Surrogate-model predictions

diamond cubic Si (Fd-3m), defect pair of antimony at a substitutional site and selenium at a substitutional site | ML-estimated DFT-HSE06 | binding energy (positive if they attract) (Sb_Si(+1) + Se_Si(+1) → Sb_Si–Se_Si(+2)) -0.23 eV
wurtzite ZnO (P6_3mc), defect pair of a phosphorus dopant on a zinc site and a sulfur dopant on an oxygen site | ML-estimated DFT-HSE06 | binding energy (positive if they attract) (between neutral defects) 0.29 eV